Wherever a method is named below, the value is a machine-learned estimate of what it would give, not a calculation or measurement. Some random noise has been added.

The ML-hybrid DFT (HSE06) prediction for the binding energy for neutral defects (energy released on pairing) of C on Si's site next to interstitial Al in zinc-blende SiGe (F-43m, an ordered alloy) is 0.9 eV.
In the case of the defect in diamond cubic elemental silicon (Fd3̄m) made by adding one B atom in an interstitial position to a cluster of three In substituted next to a vacancy, the attachment energy (one extra neutral interstitial joining a neutral cluster, positive if bound) from ML-hybrid DFT (HSE06) is 3.6 eV.
Estimated binding energy (positive if they attract) (between neutral defects) for As on Ge's site next to interstitial Zn in diamond-cubic Ge (Fd-3m) (ML-hybrid DFT (HSE06)): 0.5 eV.
System: the zirconium-cadmium pair (Zr_Ge–Cd_Si) in zinc-blende Si0.5Ge0.5 (ordered alloy); functional: ML-hybrid DFT (HSE06); binding energy for neutral pair from neutral constituents (energy cost of separating the pair): 1.0 eV.
For a system consisting of Bi on Ge's site next to C on Ge's site in zinc-blende SiGe (F-43m, an ordered alloy), the ML-hybrid DFT (HSE06) pairing energy (energy cost of separating the pair) for neutral defects is about 0.06 eV.
For diamond-cubic Ge (Fd-3m) containing Au at an interstitial site attached to a cluster of three In substituted next to a vacancy (remark: all defects neutral), ML-hybrid DFT (HSE06) gives the binding energy of the added interstitial as 3.3 eV.
The sequential binding energy (energy with which the preformed neutral cluster holds one further neutral interstitial) that ML-hybrid DFT (HSE06) assigns to a monovacancy with four B substituted in its first shell in Si after capturing an interstitial Na atom is about 3.98 eV.
The entry for Ag on Ge's site next to interstitial Pt in zinc-blende SiGe (F-43m, an ordered alloy) records the ML-hybrid DFT (HSE06) binding energy (positive if they attract) (between neutral defects) as 1.9 eV.
The predicted neutral-interstitial binding energy for a vacancy whose nearest neighbours include three Ga in diamond-cubic Ge (Fd-3m, #227) after capturing Pt at an interstitial site, using ML-hybrid DFT (HSE06), is 4.0 eV.
ML-hybrid DFT (HSE06) puts the binding energy of the complex for neutral defects (positive = bound) for Nb at the Ge position neighboring W at the Ge position in zinc-blende SiGe (F4̄3m, no. 216, an ordered alloy) at about 1.4 eV.
Going by ML-hybrid DFT (HSE06), the interstitial-to-cluster binding energy for an interstitial Co atom bound to a monovacancy with one S substituted in its first shell in diamond cubic Si (Fd-3m) (remark: all defects neutral) should be 3.7 eV.
